Formula; Symmetry; System; Method; Median free path (heat carriers) [nm]
IrP2; P21/c; at 300 K; ML-r²SCAN; 233
Ca2NdBiO6; #14; 300 K; ML-r²SCAN; 16.5
TiTeMoO6; #163; 300 K; ML-r2SCAN+U; 18.0
Li2RaGeO4; I-42m; at 300 K; ML-r²SCAN; 22.7
Ga2SnO4; #74; 300 K; ML-r2SCAN+U; 34.3
HgSnO(BO3); Pnma; at 300 K; ML-r2SCAN+U; 20.9
Pt2Sc2O7; #227; 300 K; ML-r²SCAN; 191
Cs3Mg2F7; I4/mmm; at 300 K; ML-r²SCAN; 17.8
ThP2Se6; #146; 300 K; ML-r2SCAN+rVV10; 29.3
CaNiFeF6; #26; 300 K; ML-r2SCAN+U; 9.0
Sr4NbMo2AsN10; P-1; at 300 K; ML-r²SCAN; 22.2
Ra3LaYS6; #167; 300 K; ML-r2SCAN+rVV10; 38